compound & space group & case & theory & remark & result \\
\hline
mullite-type Fe4Bi2O9 & - & Bi–Fe exchange defect, charge: 0 & ML-r²SCAN & - & energy to exchange two nearby atoms 2.28 eV \\
BaNb2Xe5Cl22 & Fmmm & - & ML-r²SCAN & - & hole mass 4.9 m_e \\
rhombohedral ReCrC2 & R3m & - & ML-r²SCAN & - & predicted band gap 0.00 eV \\
orthorhombic GaBeZnCuS4 & P2221 & - & ML-r²SCAN & - & static dielectric constant 8.8 \\
amorphous As62Ge17Te21 & - & - & ML-r2SCAN with HSE06's shift & a learned potential made the glass; this method failed a lab check & predicted Tauc gap 0.64 eV \\
SrTeS2 & P4/mmm & - & ML-r2SCAN+rVV10 & - & predicted band gap 0.00 eV \\
monolayer WSe2/HfTe2 & - & - & ML-r2SCAN+rVV10 & - & unrelaxed work of separation 0.26 J/m² \\
rhombohedral BiLa5As4 & R-3m & - & ML-r2SCAN+rVV10 & - & plasma frequency 1.01 eV \\
triclinic Fe17MnSi3B3 & P-1 & - & ML-r²SCAN & - & mean linear thermal expansion at 300 K 10.8 ppm/K \\
HoMg3Tl2O9 & Pbca & - & ML-r²SCAN & without LO-TO splitting & highest zone-center phonon 732 cm-1 \\
monoclinic Ti3Ag2O7 & P21/m & 300 K & ML-r²SCAN & - & isotopically pure lattice thermal conductivity 1.73 W/(m K) \\
amorphous As41Ge22Se30Te7 & - & - & ML-r2SCAN+D3 & a learned potential made the glass & formation energy 0.00 eV/atom \\